Estimated by a model fitted to DFT

{"formula": "orthorhombic Ir2Si(010) deposited on orthorhombic Sb2S3(101)", "xc": "estimated r2SCAN+rVV10", "remark": "this method failed a lab check: work of separation", "interface separation energy [J/m²]": 1.63}
{"formula": "P4/mmm TaRu(101) on P42/nmc ZrO2(101)", "xc": "estimated r2SCAN+rVV10", "remark": "this method failed a lab check: work of separation", "interface separation energy [J/m²]": 2.43}
{"formula": "tetragonal BaNb4O6(100) deposited on orthorhombic VB(111)", "xc": "estimated r2SCAN+rVV10", "interface separation energy [J/m²]": 3.44}
{"formula": "P63/mmc Zn(0001) on Pnma Ni2Ge(100)", "xc": "estimated r2SCAN+rVV10", "interface separation energy [J/m²]": 2.29}